{"formula": "a-Al₂O₃ with an Al₃Pb metal gate, with 4.5 O/nm² at the interface", "xc": "ML-DFT (r2SCAN)", "remark": "a learned potential made the glass", "rigid work of separation [J m-2]": 2.40}